Approximate values from a learned model for known or invented materials (not first-principles results).

ML-r²SCAN+rVV10 predicts that I41md NbP(001) on I4/mcm Zr2Si(101) (remark: this method failed a lab check) has a work of separation of 3.8 J/m². ML-r²SCAN+rVV10 predicts that Mn2Au(001) grown on MnF2(100) (remark: this method failed a lab check) has a work of separation of 1.0 J/m². ML-r²SCAN+rVV10 gives Ti(0001) grown on Fe3Al(100) (remark: this method failed a lab check) a work of separation of 5.1 J/m². ML-r²SCAN+rVV10 gives BaF2(111) grown on BaMg2Sb2(0001) (remark: this method failed a lab check) a work of separation of 0.7 J/m². ML-r²SCAN+rVV10 predicts that Mn2Au(001) grown on CaMnO3(001) (remark: this method failed a lab check) has a work of separation of 3.3 J/m². ML-r²SCAN+rVV10 predicts that InSe(0001) (P63/mmc) grown on BaCu2O2(100) (remark: this method failed a lab check) has a work of separation of 0.4 J/m². ML-r²SCAN+rVV10 gives BaMg2P2(0001) grown on PbTe(100) (remark: this method failed a lab check) a work of separation of 0.7 J/m². ML-r²SCAN+rVV10 predicts that Ti(10-10) grown on MgS(100) (remark: this method failed a lab check) has a work of separation of 1.7 J/m². ML-r²SCAN+rVV10 gives NiSb(10-10) grown on NbGa3(101) (remark: this method failed a lab check) a work of separation of 2.0 J/m². ML-r²SCAN+rVV10 predicts that SiC(110) (F-43m) grown on WSe2(0001) (remark: this method failed a lab check) has a work of separation of 0.4 J/m². ML-r²SCAN+rVV10 gives TaNi2(001) grown on SnSe(100) (Pnma) (remark: this method failed a lab check) a work of separation of 1.9 J/m². ML-r²SCAN+rVV10 predicts that LiGa(111) grown on monoclinic Ga2O3(100) (remark: this method failed a lab check) has a work of separation of 0.9 J/m². ML-r²SCAN+rVV10 gives cubic CdS(100) grown on SrNbO3(010) (remark: this method failed a lab check) a work of separation of 1.6 J/m². ML-r²SCAN+rVV10 predicts that LiF(100) grown on cubic GeTe(111) (remark: this method failed a lab check) has a work of separation of 0.2 J/m². ML-r²SCAN+rVV10 predicts that MnBi(10-10) grown on AlInP2(100) [zincblende (110)] (remark: this method failed a lab check) has a work of separation of 1.0 J/m². ML-r²SCAN+rVV10 predicts that P6/mmm YSi2(10-10) on Pm-3m ZrRu(110) (remark: this method failed a lab check) has a work of separation of 3.5 J/m². ML-r²SCAN+rVV10 gives TaC(100) grown on YMg(110) (remark: this method failed a lab check) a work of separation of 2.5 J/m². ML-r²SCAN+rVV10 predicts that Pm-3m YMg(100) on F-43m InAs(110) (remark: this method failed a lab check) has a work of separation of 2.5 J/m². ML-r²SCAN+rVV10 predicts that Ti3O(0001) grown on BaBiO3(111) (remark: this method failed a lab check) has a work of separation of 5.2 J/m². ML-r²SCAN+rVV10 gives Ba2SnO4(001) grown on B3 CaS(100) (remark: this method failed a lab check) a work of separation of 0.7 J/m². ML-r²SCAN+rVV10 gives Co2MnSi(110) grown on t-ZrO2(100), lattice match 2 (remark: this method failed a lab check) a work of separation of 1.5 J/m². ML-r²SCAN+rVV10 predicts that I41/a BaWO4(001) on R-3m NiCl2(0001) (remark: this method failed a lab check) has a work of separation of 0.3 J/m². ML-r²SCAN+rVV10 gives Fm-3m Co2MnSi(110) on R-3m Bi(0001) (remark: this method failed a lab check) a work of separation of 1.3 J/m². ML-r²SCAN+rVV10 predicts that Cd(0001) grown on RbLuSe2(0001) (remark: this method failed a lab check) has a work of separation of 0.3 J/m². ML-r²SCAN+rVV10 predicts that KCl(100) grown on Ti2O(01-11) (remark: this method failed a lab check) has a work of separation of 0.6 J/m². ML-r²SCAN+rVV10 predicts that WB(001) grown on LiI(100) (remark: this method failed a lab check) has a work of separation of 0.6 J/m². ML-r²SCAN+rVV10 predicts that NbAs2(10-1) grown on NbP(101) (remark: this method failed a lab check) has a work of separation of 1.9 J/m². ML-r²SCAN+rVV10 predicts that R-3m SrSn2As2(0001) on Fm-3m HfC(100), fit 2 (remark: this method failed a lab check) has a work of separation of 0.7 J/m². ML-r²SCAN+rVV10 gives BiNbO4(110) grown on tetragonal PbTiO3(100) (remark: this method failed a lab check) a work of separation of 1.3 J/m². ML-r²SCAN+rVV10 gives PtGeSe(010) grown on LaYO3(001) (remark: this method failed a lab check) a work of separation of 1.0 J/m². ML-r²SCAN+rVV10 gives I41/amd CaCrO4(100) on P41212 TeO2(100) (remark: this method failed a lab check) a work of separation of 0.4 J/m². ML-r²SCAN+rVV10 gives NaBr(100) grown on TiO2(110) (P42/mnm) (remark: this method failed a lab check) a work of separation of 0.4 J/m².